orthorhombic Al9 Cu2 La3 in Immm by ML-r2SCAN -> mean interband ε2 from 800 to 2500 nm 40.9